Estimates from a network trained on simulations for possibly hypothetical materials (not simulated directly)

According to ML-r2SCAN, MgNbGa5Ru7Br in P3m1, no. 156 has a colour parameter L* of 74.5.
According to ML-r2SCAN, ZrNbIn2Ni2Sn2 in R3m, no. 160 has an ε2 at 1.25 eV excluding the intraband (Drude) term of 21.3.
According to ML-r2SCAN, Cs4Sb3PF24 in R-3m, no. 166 has a vibrational Helmholtz free energy at 50 K of 53.5 meV per atom.
According to ML-r2SCAN, In3C2As in P-1, no. 2 has an ε2 at 1.5 eV excluding the intraband (Drude) term of 12.0.
At the ML-r2SCAN level, La2Si3SnSb3Pd6 in P-62m, no. 189 shows a density of states at the Fermi energy including spin-orbit interaction of 0.450 per eV per atom.
At the ML-r2SCAN level, Na2BSO4F3 in P-1, no. 2 (at T = 300 K) shows a percent of heat-carrying phonon scattering due to four-phonon processes of 28.3.
According to ML-r2SCAN, Sr3Cu4Au4 in Immm, no. 71 has an atomization energy per atom with SOC of 3.63 eV atom⁻¹.
According to ML-r2SCAN, Ba4SF6 in P42/nmc, no. 137 has a Poisson's ratio σ of 0.324.
According to ML-r2SCAN, Sr2CaP2 in Pnma, no. 62 has a linear pressure coefficient of Eg of -24 meV/GPa.
At the ML-r2SCAN+rVV10 level, Co2PdGe2 in C2/m shows a reflectance at 450 nm of 44.9 %.
According to ML-r2SCAN+rVV10, P24H24MnN6O4 in P-1, no. 2 has a valence-band density-of-states effective mass of 8.1 m₀.
At the ML-r2SCAN level, LiTaSiO5 in C2/c, no. 15 shows a bandgap (r2SCAN, SOC not included) of 4.30 eV.